These notes report only estimates from a machine-learned model of what the named methods would give, not calculations or measurements. Some random noise has been added.

Estimated interface segregation energy for a single Cr interstitial at the interface between amorphous Ga0.7La0.3O1.5 and Si(001) (remark: an idealized interface; a learned potential made the glass) (ML-estimated r2SCAN): 0.2 eV.
If you need the relaxed work of adhesion for an interface holding 2.1 atoms/nm² of C between Cr(110) and LiTaO3(10-10) (lithium niobate structure) (remark: this method failed a lab check: a work of adhesion's change between two substrates), ML-estimated r2SCAN+rVV10 gives about 1.6 J/m².
This section concerns the Fe3Si/Si(111) heterointerface hosting the Au_i defect (remark: an idealized interface), whose best-site segregation energy (interface minus semiconductor interior) in ML-estimated r2SCAN is -2.5 eV.
Estimated interstitial binding energy (relative to the existing neutral cluster and a distant neutral interstitial, positive if bound) for O at an interstitial site bound to a monovacancy with one Sn substituted in its first shell in germanium (ML-estimated HSE06): about 1.52 eV.
For a film of Li(110) on ZnO(10-10) (wurtzite structure) with 6.0 atoms/nm² of S at the interface (remark: this method failed a lab check: a work of adhesion's change between two substrates), ML-estimated r2SCAN+rVV10 gives the relaxed adhesion energy (work per area to split the interface, minimized over which surface keeps the impurity) as about 1.55 J/m2.
Turning to B on the Si sublattice at the boundary between SiGe(001) and a film of MnSi (remark: an idealized interface), the ML-estimated r2SCAN interface segregation energy (referenced to the dopant inside the semiconductor, negative if the best interface site attracts it) amounts to -0.9 eV.
The bulk-to-interface segregation energy obtained with ML-estimated r2SCAN for substitutional Se where PtSn4 meets SiGe(001) (remark: an idealized interface) is -1.9 eV.
